ML-r2SCAN meta-GGA predicts that a (170) slab of intermetallic SmGaCo in Cmcm has a work function of 3.3 eV.
ML-r2SCAN meta-GGA predicts that the (103) surface of PdAu2Zn3 in P4/mmm has a work function of 4.8 eV.